Calculated results with some random noise added

We ran approximate HSE06 on an interstitial H atom in the first coordination shell of a vacancy left by a missing La atom in hexagonal La2O3 in P-3m1 (remark: the host may rearrange around v_La–H_i(0)) and found that its ε(0/-2) − E_V is 1.37 eV.